Approximate values from a learned model for possibly hypothetical materials (not first-principles results)

ML-r2SCAN run on La2MnSi (Fm-3m) finished: mean linear CTE at 300 K = 14.6 ppm/°C
ML-r2SCAN, quasi-harmonic to first order run on trigonal VTa2C3 (P-3m1) finished: mean linear thermal expansion coefficient at 300 K from r2SCAN = 6.2 ppm/°C
ML-r2SCAN, quasi-harmonic to first order run on hexagonal Ag6Zn2Si (P-62m) finished: mean linear thermal expansion coefficient at 300 K from r2SCAN = 22.3 ppm/°C
ML-r2SCAN, quasi-harmonic to first order run on Ba2ThSn3HgS8 (P-1) finished: mean linear thermal expansion coefficient at 300 K from r2SCAN = 15.2 ppm/°C
ML-r2SCAN+rVV10, quasi-harmonic to first order run on Tl3ThCl7 (Cm) finished: mean linear thermal expansion coefficient at 300 K from r2SCAN = 22.6 ppm/°C
ML-r2SCAN run on orthorhombic AgCd2AlS4 (Pmn2_1) finished: mean linear CTE at 300 K = 5.7 ppm/°C
ML-r2SCAN run on BaZn3S4 (P61) finished: mean linear CTE at 300 K = 10.7 ppm/°C
ML-r2SCAN+rVV10, quasi-harmonic to first order run on monoclinic BaGeSe2 (Pm) finished: mean linear thermal expansion coefficient at 300 K from r2SCAN = 13.7 ppm/°C